Neural-network predictions.

intermetallic LaAl5Sn2 [No. 71] was studied in ML-r2SCAN, where its ħω_p (max) equals 6.11 eV.